A fitted model's guesses for real and hypothetical materials (not first-principles results)

Compound; Space group; Method; Remark; Result
AgMg(110) on a B-terminated ScB2(11−21) substrate; -; ML-r2SCAN+rVV10; this method failed a lab check; Young's contact angle 0 degrees
cubic BP(110)/hexagonal CdS(11-20) stack; -; ML-r2SCAN+rVV10 with HSE06 band edges; -; conduction band offset ΔEc (positive if lower in the substrate) 0.96 eV
Sn6ThS8; Pca21; ML-r2SCAN; -; magnetic moment 0.000 μ_B/atom
CrScMnO4; P42/m; ML-r2SCAN+U; -; volume dependence of the magnetic moment, ∂ln m/∂ln V 0.16
L12 ScRh3(110)/antifluorite K2S(111); -; ML-r2SCAN+rVV10 with HSE06 band edges; this method failed a lab check; hole barrier height 3.05 eV
Ni3La3Ge; Cmcm; ML-r2SCAN; -; optical absorption per unit volume of a small spherical particle in water between 400 and 700 nm 15.6 μm²/μm³
Sn5Ni3Ga9In7; C2/c; ML-r2SCAN; -; elastic constant C33 98 GPa
PdSc2Si; Amm2; ML-r2SCAN; -; elastic constant C13 75 GPa
Al2K5Sb2Se11; C2/m; ML-r2SCAN+rVV10; -; effective electron mass in the c direction 2.81 m_0
Cu(111) on an YSi(010) substrate; -; ML-r2SCAN+rVV10; -; equilibrium interfacial distance d0 2.32 angstrom
MoLa4S2Se; P2/m; ML-r2SCAN+rVV10; -; elastic constant C13 56 GPa
LiInC2N4; Pbcn; ML-r2SCAN; -; lattice vibrational free energy at 50 K 103.6 meV per atom